Estimates, from a fitted model

Columns: ML-estimated band gap [electron volts]; ML-estimated thermal conductivity λ [W/(cm K)]
Y₂BaSe₄ | 2.3 0.0153
RbCeS1.6Se0.4 | 2.4 0.0137
CuCO₀.₁S₀.₉NI₀.₀₁ | 3.8 0.0209
AgGaGeS₃ | 2.4 0.0069
Li₀.₁₈Na₀.₈₂GaGe₂Se₆ | 2.5 0.0083
Rb₄Cd₀.₀₅Mg₂.₉₅H₁₀ | 4.5 0.0288
Rb₂SeI₆ | 1.3 0.00458
Ga0.77In0.23As0.134Sb0.866 | 0.53 0.0491